{"formula": "Y5Ni4Si6 (001) surface", "sg": "Immm", "xc": "ML-r2SCAN", "surface energy [J/m^2]": 1.35}
{"formula": "amorphous As13S87", "xc": "ML-r2SCAN+D3", "remark": "a learned potential made the glass", "estimated electronic gap not counting tail states [eV]": 2.34}
{"formula": "amorphous Si69Zr19Mo12 oxide", "xc": "ML-r2SCAN with HSE06's shift", "remark": "a learned potential made the glass; this method failed a lab check", "estimated Tauc band gap [eV]": 4.66}
{"formula": "In2TiF6", "sg": "P-3m1", "xc": "ML-r2SCAN+U+rVV10", "effective mass of holes [mₑ]": 0.89}
{"formula": "a-La2O3-Ta2O5-HfO2 (molar ratio 58.9:28:13.1)", "xc": "ML-r2SCAN", "remark": "a learned potential made the glass", "formation energy [eV atom⁻¹]": -3.35}
{"formula": "IO2F3", "sg": "P21/c", "case": "(10-4) surface, from the bulk band edges", "xc": "ML-HSE06", "ionization potential [eV]": 10.25}
{"formula": "Sr2Pd", "sg": "C2/m", "case": "(20-1) surface", "xc": "ML-r2SCAN", "ΔE_ads(NH3) at the r²SCAN level [eV]": -0.66}
{"formula": "Sc3BiSe6", "sg": "P2_1/m", "case": "point defect V_Sc, at the allowed chemical potentials that minimize its formation energy", "xc": "ML-r2SCAN+rVV10 with HSE06 band edges", "remark": "further charges may be stable", "E_form (EF at midgap) [eV]": 0.34}